Surrogate-model predictions

## cubic Fe (110) on cubic ZnS (100)
ML-predicted r2SCAN+rVV10 results
remark: this method failed a lab check: work of separation
W_sep: 2.1 J/m²

## monoclinic Cu6Sn5 (110) on cubic HfC (100)
ML-predicted r2SCAN+rVV10 results
W_sep: 2.1 J/m²

## Pbcn W2C(010) on Pm-3m YPt3(111)
ML-predicted r2SCAN+rVV10 results
W_sep: 4.4 J/m²

## CuPd (110) on ZrSiO4 (101) (zircon structure)
ML-predicted r2SCAN+rVV10 results
remark: this method failed a lab check: a work of adhesion's change between two substrates
W_sep: 1.3 J/m²

## cubic LuS (100) on hexagonal Ti2AlC (0001)
ML-predicted r2SCAN+rVV10 results
W_sep: 2.5 J/m²

## monoclinic MoO2 (010) on tetragonal RbAgO (101)
ML-predicted r2SCAN+rVV10 results
remark: this method failed a lab check: work of separation
W_sep: 0.4 J/m²

## SiC (111)B [F-43m] on trigonal TiS2 (0001)
ML-predicted r2SCAN+rVV10 results
W_sep: 1.1 J/m²

## tetragonal Ba4Sb2O (001) on scheelite-type CaZnF4 (001)
ML-predicted r2SCAN+rVV10 results
W_sep: 0.8 J/m²